Estimates from a network trained on simulations for materials that may not exist

ML-r2SCAN+rVV10 run on glassy Nb6Te19Se75 (remark: a learned potential made the glass) finished: density = 4.6 g/cm³
ML-r2SCAN+rVV10 run on glassy Ga19As12S69 (remark: a learned potential made the glass) finished: density = 2.9 g/cm³
ML-r2SCAN+rVV10 run on glassy Ga29Ge21Se50 (remark: a learned potential made the glass) finished: density = 4.9 g/cm³
ML-r2SCAN+rVV10 run on glassy 34.3Al2O3·60.1SnO2·5.6In2O3 (remark: a learned potential made the glass) finished: density = 5.3 g/cm³
ML-r2SCAN+rVV10 run on glassy Ge28Se12S60 (remark: a learned potential made the glass) finished: density = 2.8 g/cm³
ML-r2SCAN+rVV10 run on amorphous Sb47Te31Se22 (remark: a learned potential made the glass) finished: density = 5.7 g/cm³
ML-r2SCAN+rVV10 run on glassy 54WO3·41CaO·5SnO2 (remark: a learned potential made the glass) finished: density = 5.3 g/cm³
ML-r²SCAN run on amorphous Ca71Zr23N6 (remark: a learned potential made the glass) finished: density = 2.3 g/cm³
ML-r2SCAN+rVV10 run on a-La91Ta9 (remark: a learned potential made the glass) finished: density = 6.6 g/cm³
ML-r2SCAN+rVV10 run on glassy 50.3CaO·42.8SiO2·7La2O3 (remark: a learned potential made the glass) finished: density = 3.4 g/cm³
ML-r2SCAN+rVV10 run on glassy AlO1.186N0.209 (remark: a learned potential made the glass) finished: density = 3.1 g/cm³
ML-r²SCAN run on a-Co42Ta32B26 (remark: a learned potential made the glass) finished: density = 12.3 g/cm³
ML-r2SCAN+rVV10 run on glassy 35.1Al2O3·58.1TiO2·6.8BaO (remark: a learned potential made the glass) finished: density = 3.7 g/cm³
ML-r2SCAN+rVV10 run on a-Al₀.₇₃Ge₀.₂₇O₀.₉₆N₀.₄₅ (remark: a learned potential made the glass) finished: density = 3.7 g/cm³
ML-r2SCAN+rVV10 run on glassy 26.9Nb2O5·26.9La2O3·46.2HfO2 (remark: a learned potential made the glass) finished: density = 6.5 g/cm³
ML-r2SCAN+rVV10 run on glassy Si19Sb7Te74 (remark: a learned potential made the glass) finished: density = 5.0 g/cm³
ML-r2SCAN+rVV10 run on glassy In26Se40S34 (remark: a learned potential made the glass) finished: density = 4.5 g/cm³
ML-r2SCAN+rVV10 run on glassy 38.2Al2O3·24.4Na2O·37.4TiO2 (remark: a learned potential made the glass) finished: density = 2.9 g/cm³
ML-r2SCAN+rVV10 run on glassy Si0.79Ca0.12Al0.09O0.995N0.56 (remark: a learned potential made the glass) finished: density = 2.7 g/cm³
ML-r2SCAN+rVV10 run on glassy (Al2O3)0.74(La2O3)0.183(SiO2)0.077 (remark: a learned potential made the glass) finished: density = 3.9 g/cm³
ML-r2SCAN+rVV10 run on glassy 62.2SnO2·26.7MgO·7.8Ga2O3·3.3In2O3 (remark: a learned potential made the glass) finished: density = 5.9 g/cm³
ML-r2SCAN+rVV10 run on amorphous Ni51B43Si6 oxide (remark: a learned potential made the glass) finished: density = 3.6 g/cm³
ML-r²SCAN run on amorphous Ni66Hf15Nb11Zr8 (remark: a learned potential made the glass) finished: density = 10.0 g/cm³
ML-r2SCAN+rVV10 run on glassy Sn41Zr31S28 (remark: a learned potential made the glass) finished: density = 5.8 g/cm³